Output of a DFT surrogate for real and hypothetical materials (not calculations).

crystal  functional  remark  result
interface of CaSnO₃ with LaAlₓSc₁₋ₓO₃ (x = 0.25), pseudomorphic on LaScO₃(001)  an ML model of a dielectric-dependent hybrid+SOC  this method failed a lab check  hole barrier from the first layer into the second -0.74 eV
amorphous YBAlON (21.1 at.% Y, 20.6 at.% B, 3.1 at.% Al, 30.9 at.% O and 24.3 at.% N)  ML-r²SCAN with HSE06's shift  a learned potential made the glass; this method failed a lab check  estimated Tauc gap 4.11 eV